Estimates, from a fitted model

For each compound: ML-estimated band gap [eV]; ML-estimated isotropic shear modulus [GPa]; ML-estimated thermal conductivity [W/(cm K)]
Al0.5Ga0.5Br3 (space group P21/c) is 4.50 4.80 0.0090
Ge1 Pd1 Se4 is 1.19 15.2 0.053
Sr2Ga2O5 is 4.68 50 0.0339
CuCSNCl$_{0.01}$I$_{0.03}$ is 3.85 15.1 0.0238
Sb0.9Er0.1H4NCl6 is 3.51 5.2 0.0073
Ga$_{0.95}$In$_{0.05}$As$_{0.113}$Sb$_{0.887}$ is 0.63 32.9 0.076
S4 Se4 Ti1 Y4 is 0.41 30.7 0.0097
Li$_{0.8}$Cs$_{0.2}$InI$_4$ (space group P2$_1$/c) is 2.94 5.8 0.00463
Al3 Cu1 K2 Se6 (space group C2/c) is 2.55 14.0 0.0082
Cu1 O3 Y1 is 1.67 60 0.057
Cl3 Fe1 O9 is 3.00 13.2 0.0247
La4 N2 O3 is 2.16 46.0 0.0219
Eu1 P3 Zn3 (space group P6$_3$/mmc) is 1.11 42.9 0.0310
As1 Ga1 S1 Zn1 is 2.12 39.2 0.089
Sn$_{1.03}$S$_{0.02}$Te$_{0.98}$ is 0.23 21.1 0.0284
Sn2As2S5 is 1.67 17.1 0.0152
Sn$_{0.8}$Co$_{0.2}$O$_2$ is 2.96 89 0.133
Cu1 In1 Na2 Te6 V3 is 0.31 17.1 0.0084
Al$_{1.96}$Fe$_{0.04}$O$_3$ is 5.19 141 0.185
In$_{0.6}$Bi$_{1.4}$Te$_3$ is 0.26 15.5 0.0069
K$_{2.85}$Cu$_{0.15}$Ga$_3$Ge$_7$Se$_{20}$ is 2.28 13.4 0.0071
Ce2FeCO6 is 2.24 45.9 0.0257
Ca1 H8 Mg2 Os1 is 2.81 44.4 0.0283
Br2 Mn1 N2 O2 is 2.80 7.5 0.0188
Cs5KBi8Pt6Se21 is 0.73 12.9 0.0058
Ge0.6Sn0.4S2 (space group I-42d) is 3.09 13.2 0.0245
Rb$_{1.25}$K$_{0.75}$ZrN$_2$ is 2.22 21.3 0.0221
Au$_{0.53}$Sc$_{0.47}$ZnRhO$_4$ is 1.92 58 0.0433
As$_{0.97}$P$_{0.03}$S is 2.37 7.4 0.0147
Ga1 Na1 Se8 Si3 is 2.83 13.5 0.0086
Cl1 Cs1 H4 O2 (space group P2$_1$/c) is 6.42 6.1 0.0096
NiSbSN is 1.01 34.9 0.0463